The numbers that follow are not calculations or measurements: all are machine-learned estimates of what the specified method would give. Some random noise has been added.

The ML-predicted r2SCAN+rVV10 result for the relaxed work of separation of a layer of strontium (001) on a substrate of BaO-terminated barium zirconate (001) with 5.3 C atoms per square nanometre sandwiched between them (remark: this method failed a lab check: a work of adhesion's change between two substrates) is about 0.6 J/m^2.
Note on gold (001) in contact with PtCoO$_2$ (01-12) across an interface containing 1.10 ML of P (remark: this method has passed no lab check, and failed one on pairs that react): relaxed separation energy per unit area with ML-predicted r2SCAN+rVV10 is about 1.6 J/m^2.
With ML-predicted r²SCAN, the relaxed work of separation (cost per unit area of detaching the film, with the impurity on the more favourable face) for an overlayer of indium (101) on Al-terminated lithium aluminate (101) with 4.8 atoms of N per square nanometre at the buried interface (remark: not checked against measurements) is 1.6 J/m^2.
For reference, the ML-predicted r2SCAN+rVV10 work of adhesion (energy per area to part the interface into relaxed surfaces, leaving the impurity where the energy is lower) for silver (001) on corundum-type indium oxide (0001) with H impurities at 1.3e15 cm⁻² where the two meet (remark: this method failed a lab check: a work of adhesion's change between two substrates) is 0.7 J/m^2.
As for a film of silver (111) on lanthanum gallate (010) with Cl at an areal density of 11.0 nm^-2 at the interface (remark: not checked against measurements), the relaxed film-substrate work of separation with ML-predicted r²SCAN comes out at about 0.92 J/m^2.
Modelling the cobalt (0001)/baddeleyite-type hafnium oxide (111) interface after the addition of 10.3 atoms/nm² of C (remark: this method failed a lab check: a work of adhesion's change between two substrates) with ML-predicted r2SCAN+rVV10, one finds that the relaxed work of separation (impurity left on the energetically preferred surface) is 1.4 J/m^2.
At the ML-predicted r²SCAN level, the work of separation (relaxed, with the impurity staying on whichever surface gives the lower energy) for silver (001) on hafnium carbide (001) with 8.4 atoms/nm² of B between them (remark: not checked against measurements) is 2.1 J/m^2.
For reference, the ML-predicted r²SCAN impurity-modified work of separation for an interface holding N at an areal density of 2.7 nm^-2 between antimony (0001) and magnesium titanate (10-14) (remark: not checked against measurements) is about 0.04 J/m^2.
The relaxed separation work (lower of the values for leaving the impurity on the film or on the substrate) obtained with ML-predicted r2SCAN+rVV10 for chromium (110) in contact with nickel germanide (011) across an interface containing a sheet density of 1.1e15 F atoms per cm² (remark: this method has passed no lab check, and failed one on pairs that react) is 0.7 J/m^2.
If ML-predicted r²SCAN is used for the interface between niobium (110) and divanadium carbide (111) containing an amount of Zr equivalent to 0.92 ML (remark: not checked against measurements), the resulting relaxed interfacial work of separation is 3.2 J/m^2.
The predicted relaxed work of adhesion for a film of molybdenum (110) on lanthanum scandate (010) with an amount of C equivalent to 1/4 ML at the interface (remark: not checked against measurements), using ML-predicted r²SCAN, is about 1.1 J/m^2.
For the relaxed separation energy per unit area of the platinum (111)-on-rutile-type germanium dioxide (110) interface carrying H at a dose of 9.8e14 cm^-2 (remark: not checked against measurements), ML-predicted r²SCAN yields 0.19 J/m^2.
For a system consisting of nickel (001) bonded to Pd-terminated PdCoO$_2$ (0001) with 1.0e15 N atoms per square centimetre in between (remark: this method has passed no lab check, and failed one on pairs that react), the ML-predicted r2SCAN+rVV10 interfacial work of separation (both surfaces relaxed, impurity retained by the one that binds it more strongly) is 3.2 J/m^2.
With the ML-predicted r²SCAN functional, the film-substrate work of separation (including relaxation, with the impurity remaining on the surface where it is more stable) for molybdenum (110) on tetragonal zirconia-type zirconia (001) with C at a coverage of 0.85 ML where the two meet (remark: not checked against measurements) works out to 0.22 J/m^2.
Note on vanadium nitride (001) covered first with Al at an areal density of 4.5 nm^-2 and then with indium (101) (remark: this method has passed no lab check, and failed one on pairs that react): relaxed separation energy per unit area with ML-predicted r2SCAN+rVV10 is 1.5 J/m^2.
Q: What is the ML-predicted r2SCAN+rVV10 work of adhesion (energy per area to part the interface into relaxed surfaces, leaving the impurity where the energy is lower) for the silver (001)/V-terminated SrVO$_3$ (001) boundary decorated with Cl at an areal density of 5.5 nm^-2 (remark: this method has passed no lab check, and failed one on pairs that react)? A: about 1.0 J/m^2.
[ML-predicted r2SCAN+rVV10] The relaxed adhesion energy (work per area to split the interface, minimized over which surface keeps the impurity) for nickel monoaluminide (110) on tungsten monoboride (112) with F at 11.3 atoms per nm² where the two meet (remark: this method has passed no lab check, and failed one on pairs that react) is 1.1 J/m^2.
